# Values estimated by a neural network (not first-principles results)

| Formula | Symmetry | Functional | Remark | Result |
|---|---|---|---|---|
| monoclinic C4H8Cl3GaO | P21/m | ML-r2SCAN+rVV10 | - | effective mass of holes 6.9 mₑ |
| P63/m Nb3Se4(10-10) on P42/nmc HfO2(100), fit 2 | - | ML-r2SCAN+rVV10 with HSE06 band edges | this method failed a lab check | Ec − EF at the interface 1.99 eV |
| Pt4CuIn4 | P4/mmm | ML-r2SCAN | - | bulk resistivity at room temperature 9.0 μΩ cm |
| F-43m ZnSe(100)/P42/mnm CoF2(100) | - | ML-r2SCAN+rVV10 with HSE06 band edges | - | Ev(ZnSe) - Ev(CoF2) 1.80 eV |